Surrogate-model predictions

[ML-estimated r2SCAN+rVV10] tetragonal Ba₂Nb₅O₉ (001)/trigonal SrZn₂P₂ (0001) junction (remark: this method failed a lab check: work of separation): work per unit area to separate the interface into two free surfaces = 0.9 J/m^2
[ML-estimated r2SCAN+rVV10] Cmcm ZrSi2(010) on Cmcm HfGe2(010): work per unit area to separate the interface into two free surfaces = 4.1 J/m^2
[ML-estimated r2SCAN+rVV10] hexagonal Zr (0001)/trigonal Sc₂C (011̄1) junction: work per unit area to separate the interface into two free surfaces = 2.7 J/m^2
[ML-estimated r2SCAN+rVV10] cubic La₂Zr₂O₇ (110)/orthorhombic BaNb₂O₆ (010) junction: work per unit area to separate the interface into two free surfaces = 0.8 J/m^2
[ML-estimated r2SCAN+rVV10] Al-ended Nb₂AlC (0001) (211 MAX type)–Rh (001) interface (remark: this method has passed no lab check, and failed one on pairs that react): reversible work per unit area to separate the interface into two free surfaces = 5.8 J/m^2
[ML-estimated r2SCAN+rVV10] cubic ThGe (100)/tetragonal Zr₂Ni (101) junction: work per unit area to separate the interface into two free surfaces = 2.4 J/m^2
[ML-estimated r2SCAN+rVV10] TaB (111) (CrB type)–Be (0001) interface (remark: this method has passed no lab check, and failed one on pairs that react): reversible work per unit area to separate the interface into two free surfaces = 3.7 J/m^2
[ML-estimated r2SCAN+rVV10] P6/mmm YSi2(10-10) on Fm-3m PbS(110) (remark: this method failed a lab check: work of separation): work per unit area to separate the interface into two free surfaces = 0.7 J/m^2
[ML-estimated r2SCAN+rVV10] Ga₂O₃ (0001) (corundum structure)–Os (0001) interface (remark: this method failed a lab check: a work of adhesion's change between two substrates): reversible work per unit area to separate the interface into two free surfaces = 1.4 J/m^2
[ML-estimated r2SCAN+rVV10] cubic YZn (110)/tetragonal BaTe₂ (112) junction (remark: this method failed a lab check: work of separation): work per unit area to separate the interface into two free surfaces = 1.6 J/m^2
[ML-estimated r2SCAN+rVV10] Ce(111) on TaN(001) (rock salt structure) (remark: this method has passed no lab check, and failed one on pairs that react): reversible work per unit area to separate the interface into two free surfaces = 2.7 J/m^2
[ML-estimated r2SCAN+rVV10] orthorhombic AgCd₂GaS₄ (010)/tetragonal TlInSe₂ (100) junction: work per unit area to separate the interface into two free surfaces = 0.4 J/m^2
[ML-estimated r2SCAN+rVV10] tetragonal Pt₃Ge (112)/cubic ScPd₃ (110) junction: work per unit area to separate the interface into two free surfaces = 3.6 J/m^2
[ML-estimated r2SCAN+rVV10] tetragonal Mo₂B (001)/tetragonal SrWO₄ (001) junction (remark: this method failed a lab check: work of separation): work per unit area to separate the interface into two free surfaces = 1.6 J/m^2
[ML-estimated r2SCAN+rVV10] hexagonal LaSeF (101̄2)/cubic PbS (100) junction: work per unit area to separate the interface into two free surfaces = 0.8 J/m^2
[ML-estimated r2SCAN+rVV10] Si₂N₂O (010) (sinoite type)–TiN (001) interface (remark: this method failed its lab check): reversible work per unit area to separate the interface into two free surfaces = 1.8 J/m^2
[ML-estimated r2SCAN+rVV10] cubic Mo (100)/cubic LaZn (100) junction: work per unit area to separate the interface into two free surfaces = 3.6 J/m^2
[ML-estimated r2SCAN+rVV10] P-62m TaN(11-20) on Fddd TiSi2(010): work per unit area to separate the interface into two free surfaces = 2.4 J/m^2
[ML-estimated r2SCAN+rVV10] F-43m CdS(100) on R-3m CuRhO2(10-11): work per unit area to separate the interface into two free surfaces = 1.6 J/m^2
[ML-estimated r2SCAN+rVV10] Ta-ended TaN (0001) (tungsten carbide structure)–Y (0001) interface (remark: this method has passed no lab check, and failed one on pairs that react): reversible work per unit area to separate the interface into two free surfaces = 3.5 J/m^2
[ML-estimated r2SCAN+rVV10] tetragonal Ta₃B₂ (100)/tetragonal ZnP₂ (001) junction (remark: this method failed a lab check: work of separation): work per unit area to separate the interface into two free surfaces = 2.5 J/m^2
[ML-estimated r2SCAN+rVV10] cubic Cr (110)/tetragonal ZrH₂ (101) junction: work per unit area to separate the interface into two free surfaces = 2.8 J/m^2
[ML-estimated r2SCAN+rVV10] tetragonal HfH₂ (101)/cubic AlSb (110) junction (remark: this method failed a lab check: work of separation): work per unit area to separate the interface into two free surfaces = 1.3 J/m^2
[ML-estimated r2SCAN+rVV10] Im-3m Nb(110) on I4/mmm Gd2BiO2(103): work per unit area to separate the interface into two free surfaces = 2.6 J/m^2
[ML-estimated r2SCAN+rVV10] hexagonal Ru (0001)/cubic Mo₃Ga (100) junction: work per unit area to separate the interface into two free surfaces = 4.9 J/m^2
[ML-estimated r2SCAN+rVV10] hexagonal Co (101̄0)/tetragonal Mo₅Si₃ (100) junction: work per unit area to separate the interface into two free surfaces = 4.2 J/m^2
[ML-estimated r2SCAN+rVV10] cubic ZrB₁₂ (110)/hexagonal Mo₂GaC (0001) junction: work per unit area to separate the interface into two free surfaces = 4.8 J/m^2
[ML-estimated r2SCAN+rVV10] hexagonal WC (112̄0)/tetragonal AcOCl (001) junction (remark: this method failed a lab check: work of separation): work per unit area to separate the interface into two free surfaces = 0.7 J/m^2
[ML-estimated r2SCAN+rVV10] trigonal IrGe₄ (101̄0)/tetragonal Rb₂HgO₂ (101) junction (remark: this method failed a lab check: work of separation): work per unit area to separate the interface into two free surfaces = 1.2 J/m^2
[ML-estimated r2SCAN+rVV10] tetragonal Zr₂Si (101)/tetragonal AgGaS₂ (110) junction (remark: this method failed a lab check: work of separation): work per unit area to separate the interface into two free surfaces = 2.3 J/m^2
[ML-estimated r2SCAN+rVV10] cubic Ni₃Ge (100)/trigonal La₂O₂Se (0001) junction (remark: this method failed a lab check: work of separation): work per unit area to separate the interface into two free surfaces = 1.8 J/m^2
[ML-estimated r2SCAN+rVV10] tetragonal In (101)/trigonal Mg₄Nb₂O₉ (0001) junction (remark: this method failed a lab check: work of separation): work per unit area to separate the interface into two free surfaces = 0.6 J/m^2